These calculated values have been blurred a little, so none is exact

## monoclinic HfO2, vacant O site next to W substituting for Hf
approximate HSE06 results
transition level for +4/+3 relative to the VBM: 2.2 eV

## monoclinic ZrO2, Cl_O-N_O complex
approximate HSE06 results
remark: Cl_O–N_O(+5) may not be converged
+5/+3 charge-state transition energy above the VBM: 1.71 eV